{"formula": "BaNi2Cu", "sg": "P21/c", "xc": "ML-DFT-r2SCAN", "interband ε2 (1.5 eV)": 19.6}
{"formula": "Ga2 Ir1 La8", "sg": "R32, no. 155", "xc": "ML-DFT-r2SCAN", "interband ε2 (1.5 eV)": 33.7}
{"formula": "Ga2 La1 N1 Ru2", "sg": "P4/mmm, no. 123", "xc": "ML-DFT-r2SCAN", "interband ε2 (1.5 eV)": 20.3}
{"formula": "Cu4 Ga1 Mg1", "sg": "F-43m, no. 216", "xc": "ML-DFT-r2SCAN", "interband ε2 (1.5 eV)": 16.2}
{"formula": "Ba1 Po3", "sg": "Im-3m, no. 229", "xc": "ML-r2SCAN+rVV10", "interband ε2 (1.5 eV)": 1.27}
{"formula": "Al1 Ca1 Ni1 Sr1", "sg": "Amm2, no. 38", "xc": "ML-r2SCAN+rVV10", "interband ε2 (1.5 eV)": 14.4}
{"formula": "Ca2 Ga3 Mg1 Zn4", "sg": "P4mm, no. 99", "xc": "ML-DFT-r2SCAN", "interband ε2 (1.5 eV)": 13.7}
{"formula": "Ba1 In1 Pd2", "sg": "P4/mmm, no. 123", "xc": "ML-DFT-r2SCAN", "interband ε2 (1.5 eV)": 12.8}
{"formula": "Pd3CuZn4", "sg": "P4/mmm", "xc": "ML-DFT-r2SCAN", "interband ε2 (1.5 eV)": 10.8}
{"formula": "Co1 Mg2 Pt1", "sg": "Fm-3m, no. 225", "xc": "ML-DFT-r2SCAN", "interband ε2 (1.5 eV)": 33.7}
{"formula": "IrCu5Zn6", "sg": "Imma", "xc": "ML-DFT-r2SCAN", "interband ε2 (1.5 eV)": 20.4}
{"formula": "Ag1 N1 Sr2", "sg": "R3m, no. 160", "xc": "ML-DFT-r2SCAN", "interband ε2 (1.5 eV)": 12.0}